Surrogate-model predictions

compound, method, remark, work of separation per unit area [J/m^2]
Im-3m Ta(100) on Fm-3m LaBi(100), ML-r2SCAN+rVV10, -, 2.31
B2 TbMg(100) with a rock-salt InTe(100) overlayer, ML-r2SCAN+rVV10, -, 2.21
orthorhombic CaCl2(100) with a cubic VN(100) overlayer, ML-r2SCAN+rVV10, this method failed a lab check: work of separation, 0.26
cubic SrS(100) with a tetragonal Rb2CaH4(001) overlayer, ML-r2SCAN+rVV10, -, 0.54
α-MoB(001) with a tetragonal Ti5Se4(110) overlayer, ML-r2SCAN+rVV10, -, 1.67
cubic YZn(110) with a rock-salt HoS(100) overlayer, ML-r2SCAN+rVV10, -, 1.43
P3121 IrGe4(10-11) on Fm-3m Co2MnGa(110), ML-r2SCAN+rVV10, -, 2.69
orthorhombic Cu3Sn(100) with an orthorhombic Co2Si(001) overlayer, ML-r2SCAN+rVV10, -, 2.96